Values estimated by a neural network for real and hypothetical materials (not simulated directly).

At the ML-r2SCAN level, BeTi2O5 (space group C2/c) (remark: without LO-TO splitting) shows a highest optical phonon frequency at Γ of 896 cm⁻¹.

According to ML-r2SCAN, calcium silver zirconium fluoride (CaAg2ZrF8) (space group I-4, no. 82) (remark: without LO-TO splitting) has a highest optical phonon frequency at Γ of 492 cm⁻¹.